The accepted ML-estimated thermal conductivity k of ordered Ge0.5Sn0.5S is 0.0099 W/(cm K).
What's the ML-estimated room-temperature thermal conductivity of ZrSSn? It's 15.1 W/(m K).
Parameter used for CeSbSe2S (P4/nmm, tetragonal) — ML-estimated thermal conductivity: 0.71 W m⁻¹ K⁻¹
Similarly, the ML-estimated thermal conductivity k of CeGe3N5 is 0.0411 W/(cm K).
Working with Zn4Li4Sr3P6? Remember its ML-estimated thermal conductivity κ is 2.11 W/m·K.